Estimated by a model fitted to DFT

- MgO (space group Fm-3m), Ba on Mg's site next to I on O's site: ML-estimated HSE (remark: shallow levels aren't counted) (2+/3+) CTL above the VBM 0.55 eV
- ceria (CeO2) (space group Fm-3m, No. 225), Ga–Si defect pair (GaCe–SiCe): surrogate HSE (remark: shallow levels aren't counted) (3-/-) CTL above the VBM 3.45 eV
- alpha-alumina (space group R-3c, No. 167), Cl–Te defect pair (ClO–TeO): ML-HSE (remark: shallow levels aren't counted) (3+/4+) CTL above the VBM 0.32 eV
- diamond cubic silicon (space group Fd-3m, No. 227), Ge–Cl defect pair (Ge_{Si}–Cl_{i}): ML-HSE (remark: shallow levels aren't counted) (0/+) CTL above the VBM 1.07 eV
- zinc-blende ZnS (space group F-43m), Be on Zn's site next to interstitial O: surrogate HSE (remark: shallow levels aren't counted) (2-/0) CTL above the VBM 2.09 eV
- m-zirconia, Ba–N defect pair (BaZr–NO): surrogate HSE (remark: shallow levels aren't counted) (0/2+) CTL above the VBM 2.04 eV
- 2H-aluminum nitride, Sn–Li defect pair (Sn_{Al}–Li_{i}): ML-HSE (remark: shallow levels aren't counted) (2-/-) CTL above the VBM 5.52 eV
- beta-gallium oxide (space group C2/m, No. 12), vacancy–Cu defect pair (V_{O}–Cu_{i}): surrogate HSE (remark: shallow levels aren't counted) (+/3+) CTL above the VBM 2.17 eV
- monoclinic HfO2 (space group P21/c), Sr on Hf's site next to interstitial K: ML-estimated HSE (remark: shallow levels aren't counted) (+/2+) CTL above the VBM 0.31 eV
- α-quartz germanium dioxide (space group P3_121, No. 152), Te–Mn defect pair (Te_{O}–Mn_{i}): surrogate HSE (remark: shallow levels aren't counted) (0/+) CTL above the VBM 4.32 eV
- cubic zinc telluride, I–Ta defect pair (ITe–TaZn): ML-predicted HSE (remark: shallow levels aren't counted) (+/2+) CTL above the VBM 1.25 eV
- diamond (carbon), Sb–Cu defect pair (Sb_{C}–Cu_{i}): ML-predicted HSE (remark: shallow levels aren't counted) (0/+) CTL above the VBM 2.85 eV